| Compound | Symmetry | System | Method | Remark | VBM depth below vacuum [eV] |
|---|---|---|---|---|---|
| Ba3Y4O9 | R-3c | (10-11) surface | ML-r2SCAN meta-GGA | - | 4.55 |
| Cs3Pr3ZrO8 | C2 | (201) slab | ML-r2SCAN meta-GGA | 4f levels left out | 3.29 |
| Sr5Ge2N6 | C2/c | (110) slab | ML-r2SCAN meta-GGA | - | 2.51 |
| Cr2GeO4 | Pbam | (110) slab | ML-r2SCAN+rVV10 | - | 4.52 |
| BiAlCl4 | R3 | (02-21) slab | ML-r2SCAN meta-GGA | - | 6.37 |
| KCuSe | P63/mmc | (11-24) surface | ML-r2SCAN+rVV10 | - | 3.25 |
| Cu2CdSiTe2Se2 | C2 | (100) slab | ML-r2SCAN meta-GGA | - | 4.83 |
| Al2SiO5 | C2/c | (22-1) slab | ML-r2SCAN meta-GGA | - | 7.46 |
| CaBeH4 | I41/amd | (100) slab | ML-r2SCAN+rVV10 | - | 6.28 |
| C6H6BFO2 | P21/c | (101) slab | ML-r2SCAN+rVV10 | - | 6.29 |
| BaGeO3 | C2/c | (101) surface | ML-r2SCAN meta-GGA | - | 5.86 |
| Hf3MoN6 | P1 | (22-1) slab | ML-r2SCAN meta-GGA | - | 5.29 |